# Learned estimates of DFT results for materials that may not exist (not simulated directly)

Formula	Space group	System	Functional	Remark	(0/+) level relative to the valence band maximum [eV]
In6K2O11Sr	#63	In interstitial (In_i)	ML-HSE	further charges may be stable	3.14
KSb	#14	W on the Sb site (WSb)	ML-DD-RSH-CAM	further charges may be stable	0.81
zinc gallate	#227	Ge on the Zn site (GeZn)	ML-r²SCAN with HSE06 band edges	further charges may be stable	3.94
CsN3O6	#1	O interstitial (O_i)	ML-r²SCAN with HSE06 band edges	further charges may be stable	1.02
HgZn2Te2Se	Cmc21	Ni on Zn's site	ML-DD-RSH-CAM	further charges may be stable	0.19
Al2MoNbO8	#148	S on the O site (SO)	ML-DD-RSH-CAM	further charges may be stable	1.60
strontium aluminum tantalate	#87	F on the O site (FO)	ML-r²SCAN with HSE06 band edges	further charges may be stable	4.69
CdMgO2	#8	Cl on the O site (ClO)	ML-HSE	further charges may be stable	2.36
AlGa3P4	#215	Si on the Ga site (SiGa)	ML-r²SCAN with HSE06 band edges	further charges may be stable	2.24
Cd2HgMgSe4	#121	interstitial H (H_i)	ML-HSE	further charges may be stable	1.61
CaTi2O5	Pbam	Ag on Ca's site	ML-HSE	further charges may be stable	0.89
double perovskite calcium orthotellurate	-	Dy on the Ca site (DyCa)	ML-HSE	further charges may be stable; 4f levels left out	4.65
CuHg<sub>2</sub>InS<sub>4</sub>	Pmn2<sub>1</sub>, no. 31	substitutional dysprosium on the copper site	ML-r²SCAN with HSE06 band edges	further charges may be stable; 4f levels left out	0.75
Ca2O3Sr	#36	Sr interstitial (Sr_i)	ML-r²SCAN with HSE06 band edges	further charges may be stable	4.52
GeK2S10Ti2Tl4Zn	#82	Al on the Zn site (AlZn)	ML-r²SCAN with HSE06 band edges	further charges may be stable	2.22
MgSc2Se4	Fd-3m	Fe on Mg's site	ML-HSE	further charges may be stable	0.49
K2O6S2Se	#14	Br on the Se site (BrSe)	ML-r²SCAN with HSE06 band edges	further charges may be stable	2.01
LiSiAgTeS2	Cc	Te on Si's site	ML-r²SCAN with HSE06 band edges	further charges may be stable	0.66
boron oxide	#36	S on the O site (SO)	ML-HSE	further charges may be stable	2.29
yttrium tantalate	#15	N on the O site (NO)	ML-r²SCAN with HSE06 band edges	further charges may be stable	1.75
B7InN8	#8	N antisite on the In site (NIn)	ML-r²SCAN with HSE06 band edges	further charges may be stable	1.59
cadmium selenide	#186	Y on the Cd site (YCd)	ML-HSE	further charges may be stable	1.57
AgRbSe4	#19	O on the Se site (OSe)	ML-HSE	further charges may be stable	0.22
calcium sulfide	#225	Br on the S site (BrS)	ML-r²SCAN with HSE06 band edges	further charges may be stable	3.39